Crystal & Space group & Case & Method & Remark & Result \\
\hline
PtHg$_2$Rb$_2$Br$_8$ & C2/m, #12 & - & ML-r2SCAN+rVV10 & - & hole mass 4.9 m_e \\
amorphous SiO$_2$/HfO$_2$ with a mixed-oxide dipole layer (50% Ba, 50% Sm) & - & - & ML-r2SCAN & a learned potential made the glass; this method failed a lab check; the HfO2 is largely crystalline & threshold shift -1.003 V \\
Si$_8$S$_{92}$ glass & - & - & ML-r2SCAN with HSE06's shift & a learned potential made the glass; this method failed a lab check & estimated Tauc gap 2.55 eV \\
Te$_2$SbS & R$\bar{3}$m, #166 & - & ML-PBEsol & - & energy of formation -0.01 eV per atom \\
Pt4Sn4Te3S & R3 & - & ML-r2SCAN+rVV10 & - & estimated band gap 0.22 eV \\
trigonal La$_2$O$_2$S(0001)/monoclinic HfZrO$_4$(001) [ferroelectric hafnia (100)] heterojunction & - & - & ML-r2SCAN+rVV10 with HSE06 band edges & - & valence offset (film less substrate) 1.23 eV \\
LuCsN2 & P63/mmc & neutral N vacancy, N-rich & ML-r2SCAN & - & defect formation energy 0.99 eV \\
junction between CaGe$_{0.5}$Sn$_{0.5}$O$_3$ and KNbO$_3$ on a (001) SrTiO$_3$ substrate & - & - & an ML model of a dielectric-dependent hybrid with spin–orbit coupling & this method failed a lab check & hole barrier from the first layer into the second -0.52 eV \\